Values estimated by a neural network for materials that may not exist (not simulated directly)

At the ML-r2SCAN level, Hf5Ni4B4TePb in Amm2 shows a bulk modulus K of 117 GPa.
According to ML-HSE06, Pd3Al2Se6 in P21212 has an estimated VBM–CBM gap of 1.40 eV.
At the ML-r2SCAN level, SiPd6Ca in P4/mmm shows a Drude plasma frequency of 3.94 eV.
According to ML-r²SCAN+rVV10, BL ZrI (remark: this method failed a lab check) has a separation energy per unit area of 0.292 J/m2.
At the ML-PBEsol + SOC level, Ta7In22Ag3Au2 in Cmcm shows an electrical resistivity at 300 K of 60 μΩ cm.
At the ML-r²SCAN0 level, Tm2GeO5 in C2/m (remark: without LO-TO splitting) shows a maximum zone-center phonon frequency (no LO-TO splitting) of 864 cm⁻¹.
According to ML-HSE06, an interstitial hydrogen atom in sodium metaphosphate (NaPO3) in P-1 (remark: further charges may be stable) has a trap level E_t − E_v (0/+) of 4.48 eV.
According to ML-r2SCAN, amorphous La33.8Al9.5O39.6N17 (remark: a learned potential made the glass) has a low-frequency dielectric constant of 25.6.